Machine-learning estimates, not calculations

Compound; Space group; System; Functional; Result
zinc blende ZnS; -; interstitial vanadium diffusion, q = +2; surrogate DFT-r2SCAN; migration barrier 1.25 eV
MgO; Fm-3m; Te_O + V_O complex in the 0 charge state, rock-salt; ML-estimated HSE06; hopping barrier for long-range diffusion 4.96 eV